crystal & space group & system & theory & remark & result \\
\hline
platinum disulphide & P-3m1, no. 164 & point defect $\mathrm{O_{S}}$, growth conditions most conducive to defect formation & ML-r2SCAN+rVV10 with HSE06 band edges & further charges may be stable & formation energy for E$_{F}$ in the middle of the band gap 1.09 eV \\
Ag3PS4 & I-42m & P vacancy, in the growth that favours it most & ML-r2SCAN with HSE06 band edges & further charges may be stable & formation energy for E$_{F}$ in the middle of the band gap 1.99 eV \\
iron bismuth sulfide (FeBiS) & P2$_{1}$/c, no. 14 & point defect $\mathrm{Zn_{S}}$, growth conditions most conducive to defect formation & ML-r2SCAN with HSE06 band edges & further charges may be stable & formation energy for E$_{F}$ in the middle of the band gap 1.87 eV \\
CaNbO4 & P-1 & Mo on Nb's site & an ML model of the study of a defect (r2SCAN, against HSE06's band edges) & further charges may be stable & defect formation energy E$_{f}$ (E$_{F}$ at midgap, most favorable chemical potentials) -0.65 eV \\
ordered Cd$_{0.5}$Zn$_{0.5}$GeP$_{2}$ & I-4, no. 82 & point defect $\mathrm{Pt_{Ge}}$ & an ML model of the study of a defect (r2SCAN, against HSE06's band edges) & further charges may be stable & defect formation energy E$_{f}$ (E$_{F}$ at midgap, most favorable chemical potentials) 2.34 eV \\
Mg2Be5Cd3Se4S6 & I41md & interstitial Cd, in the growth that favours it most & ML-r2SCAN with HSE06 band edges & further charges may be stable & formation energy for E$_{F}$ in the middle of the band gap 2.56 eV \\
bismuth gold scandium oxide (BiAuSc$_{2}$O$_{6}$) & Cmmm, no. 65 & point defect $\mathrm{Ba_{Au}}$, growth conditions most conducive to defect formation & ML-r2SCAN with HSE06 band edges & further charges may be stable & formation energy for E$_{F}$ in the middle of the band gap 3.23 eV \\
ZrS2 & R-3m & F on S's site, in the growth that favours it most & ML-r2SCAN+rVV10 with HSE06 band edges & further charges may be stable & formation energy for E$_{F}$ in the middle of the band gap 0.19 eV \\